Neural-network predictions for materials that may not exist.

PbSnO4 in Cmmm, (010) surface by ML-r²SCAN → surface energy γ 1.04 J/m2
Ca<sub>3</sub>Ge<sub>2</sub>Sn<sub>3</sub> in Cmcm, (0 4 1) surface plane by ML-r²SCAN → surface energy γ 0.50 J/m2
RbKTe2 in Pmc21, (102) surface by ML-r²SCAN+rVV10 → surface energy γ 0.30 J/m2
α-gallium germanium telluride, (01-15) surface plane by ML-r²SCAN+rVV10 → surface energy γ 0.69 J/m2